The numbers that follow are not calculations or measurements: all are machine-learned estimates of what the specified method would give. Some random noise has been added.

ML-estimated HSE06 predicts the binding energy (cost of moving the two defects far apart, all species neutral) for the first-neighbour pair formed by an interstitial S atom and the Ag_Al substitutional defect in LaAlO3 (R-3c) to be 1.41 eV.
Method: ML-estimated HSE06; property: binding energy (neutral pair relative to its separate neutral parts, positive if bound); structure: a single Ca atom replacing Hf paired with a single Mn interstitial at nearest-neighbour distance in HfO2 (P21/c); value: 6.0 eV.
For the pair binding energy (neutral charge states, negative if unbound) of Si substituting for O directly beside Cl at an interstitial site in wurtzite ZnO, ML-estimated HSE06 yields 3.9 eV.
For an interstitial Cl atom with Si occupying one Sr site as its nearest neighbour in tetragonal SrTiO3, the neutral complex binding energy at the ML-estimated HSE06 level of theory is 6.4 eV.
For a single Re atom replacing W and Si substituting for Se side by side in WSe2 (P63/mmc) (remark: all defects neutral), ML-estimated HSE06 gives the pair binding energy as about 0.9 eV.
